Values estimated by a neural network for possibly hypothetical materials:

Calculations on single-layer BiOCl/Cd(0001) with ML-r2SCAN+rVV10 yield an energy per unit area to separate the interface into unrelaxed slabs of 0.31 J/m^2.
With ML-r2SCAN+rVV10, we obtain for single-layer ZrS₃/Os(101̄0) an energy per unit area to separate the interface into unrelaxed slabs of 4.11 J/m^2.
With ML-r2SCAN+rVV10, we obtain for monolayer SnO on Pd(100) an energy per unit area to separate the interface into unrelaxed slabs of 2.52 J/m^2.
With ML-r2SCAN+rVV10, we obtain for single-layer Sb₂Te₃/Pb(110) an energy per unit area to separate the interface into unrelaxed slabs of 0.47 J/m^2.
With ML-r2SCAN+rVV10, we obtain for single-layer antimonene/TaC(100) an energy per unit area to separate the interface into unrelaxed slabs of 0.86 J/m^2.
With ML-r2SCAN+rVV10, we obtain for single-layer MoSi₂N₄/Tl(101̄0) an energy per unit area to separate the interface into unrelaxed slabs of 0.30 J/m^2.
Calculations on single-layer BiOBr/Ti₃C₂Cl₂ with ML-r2SCAN+rVV10 yield an energy per unit area to separate the interface into unrelaxed slabs of 0.22 J/m^2.
Calculations on monolayer Sb2Te3 on Co(0001) with ML-r2SCAN+rVV10 yield an energy per unit area to separate the interface into unrelaxed slabs of 1.46 J/m^2.
With ML-r2SCAN+rVV10, we obtain for single-layer Bi₂Te₃/W(100) an energy per unit area to separate the interface into unrelaxed slabs of 4.10 J/m^2.
With ML-r2SCAN+rVV10, we obtain for monolayer SnS2 on Mo(111) an energy per unit area to separate the interface into unrelaxed slabs of 7.90 J/m^2.
With ML-r2SCAN+rVV10, we obtain for monolayer antimonene on Pd(100) an energy per unit area to separate the interface into unrelaxed slabs of 2.37 J/m^2.
Calculations on single-layer PtSe₂/Cd(101̄0) with ML-r2SCAN+rVV10 yield an energy per unit area to separate the interface into unrelaxed slabs of 0.50 J/m^2.